Machine-learning estimates, not calculations

surrogate r2SCAN+rVV10 gives I-4 Ni3P(110) on Im-3m V(111) a work per unit area to separate the interface into two free surfaces of 4.4 J/m^2. surrogate r2SCAN+rVV10 gives LaGa2(0001) (P6/mmm) deposited on XeF3(10-1) (P21/c) (remark: this method failed a lab check: work of separation) a work per unit area to separate the interface into two free surfaces of 10.39 J/m^2.